A machine-learned model estimated all of the following values to approximate the stated functional; they are not calculations or measurements. Some random noise has been added.

The entry for a vacant site bordered by one As in substitutional positions in Ge (Fd-3m) with the Li interstitial attached records the surrogate HSE06 attachment energy (one extra neutral interstitial joining a neutral cluster, positive if bound) as 1.9 eV.
In this work, the relaxed work of adhesion for an interface holding 8.8 atoms/nm² of N between Cu(111) and CaO(001) (rock salt structure) (remark: not checked against measurements) at the surrogate r2SCAN level is 0.1 J/m².
For a system consisting of the Nb_i defect placed at the Ni3Sn4-on-Si(111) interface (remark: an idealized interface), the surrogate r2SCAN interfacial dopant segregation energy is -1.88 eV.
We consider a substitutional B atom at the V3Si/Si(110) interface (remark: an idealized interface), for which the surrogate r2SCAN energy of segregation (dopant at the optimal interface site minus dopant in the semiconductor) is -1.1 eV.
The table lists the surrogate HSE06 pair dissociation energy (energy needed to split the neutral pair into isolated neutral defects) for SrTiO3 containing the Fe_i defect and the Al interstitial as nearest neighbours as 0.8 eV.
The complex binding energy (sum of the two neutral formation energies minus that of the neutral pair) for LaAlO3 in which a vacant La site has captured the Zn interstitial, according to surrogate HSE06, is 8.77 eV.
